A fitted model's guesses for materials that may not exist (not simulated directly).

With an ML model of a learned potential, we obtain for a-La0.42Si0.41Ti0.17O1.09N0.467 a ρ_mass of 4.7 g/cc.
Calculations on a-Si0.82La0.12Ta0.06O1.457N0.342 with an ML model of a learned potential yield a ρ_mass of 3.3 g/cc.
With an ML model of a learned potential, we obtain for amorphous Mg63As22Al15 oxide a ρ_mass of 3.3 g/cc.
Calculations on a-(La2O3)0.297(SiO2)0.551(Al2O3)0.152 with an ML model of a learned potential yield a ρ_mass of 4.3 g/cc.
With an ML model of a learned potential, we obtain for amorphous Si60Sc36Mg4 oxide a ρ_mass of 2.7 g/cc.
With an ML model of a learned potential, we obtain for a-(MgO)0.679(Al2O3)0.19(SiO2)0.131 a ρ_mass of 2.8 g/cc.
With an ML model of a learned potential, we obtain for a-Ga12As53Te35 (at.%) a ρ_mass of 5.1 g/cc.
Calculations on a-(SiO2)0.817(Sc2O3)0.183 with an ML model of a learned potential yield a ρ_mass of 2.6 g/cc.